# Estimates from a network trained on simulations for materials that may not exist (not simulated directly)

* Au-Pd-In compound AuPdIn4 [Cmcm, #63], (0 2 3)-oriented surface: ML-DFT-r2SCAN surface energy 0.72 J/m²
* CuAg2PO4 [P1, #1], (1 1 1)-oriented surface: ML-r2SCAN+rVV10 surface energy 0.71 J/m²
* beryllium indium nitride (Be3InN) [Pm-3m, #221], (1 0 0)-oriented surface: ML-DFT-r2SCAN surface energy 0.75 J/m²
* Ca3MnC [Pmmm], (111) surface: ML-DFT-r2SCAN surface energy 0.67 J/m²
* Pt-Al compound Pt3Al2 [I4/mmm, #139], (0 0 1)-oriented surface: ML-DFT-r2SCAN surface energy 1.55 J/m²
* WRh2ZnVTi2 [Imm2, #44], (1 0 1)-oriented surface: ML-DFT-r2SCAN surface energy 2.52 J/m²
* Ca-Cu-Al compound CaCu4Al8 [I4/mmm, #139], (1 1 2)-oriented surface: ML-DFT-r2SCAN surface energy 1.22 J/m²
* PbSrBr2F2 [P4mm, #99], (1 1 1)-oriented surface: ML-DFT-r2SCAN surface energy 0.34 J/m²
* ScMoAl [Amm2], (001) surface: ML-DFT-r2SCAN surface energy 1.76 J/m²
* Y-Ni compound Y3Ni [Cmcm, #63], (0 2 1)-oriented surface: ML-DFT-r2SCAN surface energy 1.06 J/m²
* Au3AsTe4 [P-43m, #215], (2 2 1)-oriented surface: ML-r2SCAN+rVV10 surface energy 0.32 J/m²
* magnesium hafnium oxide (Mg4Hf6O19) [I23, #197], (2 1 1)-oriented surface: ML-DFT-r2SCAN surface energy 0.99 J/m²
* hafnium beryllium tin phosphide (HfBe8Sn7P16) [I-4, #82], (1 0 2)-oriented surface: ML-DFT-r2SCAN surface energy 0.99 J/m²
* cubic perovskite TaRbO3, (3 1 0)-oriented surface: ML-DFT-r2SCAN surface energy 0.86 J/m²
* La2GeS [I4_1/amd, #141], (1 0 5)-oriented surface: ML-DFT-r2SCAN surface energy 0.81 J/m²
* manganese nickel antimonide (MnNi4Sb) [C2/m, #12], (2 0 -1)-oriented surface: ML-DFT-r2SCAN surface energy 1.41 J/m²
* Cr2Ni2Ge2O9 [P-3c1, #165], (01-13)-oriented surface: ML-r2SCAN+U surface energy 1.68 J/m²
* Sr4AsPSe [I4mm, #107], (1 0 0)-oriented surface: ML-DFT-r2SCAN surface energy 0.59 J/m²
* Ta2IrGa3 [P63/mmc], (20-21) surface: ML-DFT-PBEsol surface energy 1.91 J/m²
* bismuth titanium oxide (Bi6TiO14) [R32, #155], (01-12)-oriented surface: ML-DFT-r2SCAN surface energy 0.51 J/m²
* PuIn3GeSbAs2 [R3m, #160], (11-23)-oriented surface: ML-DFT-r2SCAN surface energy 0.65 J/m²
* Zn2SiTe4 [I-4, #82], (1 0 0)-oriented surface: ML-r2SCAN+rVV10 surface energy 0.56 J/m²
* Sc-Co-Al compound Sc3Co2Al [P4/mmm, #123], (1 1 3)-oriented surface: ML-DFT-r2SCAN surface energy 1.85 J/m²
* titanium bismuth gold carbide (Ti8Bi3Au2C4) [P4/mmm, #123], (1 1 2)-oriented surface: ML-DFT-r2SCAN surface energy 1.16 J/m²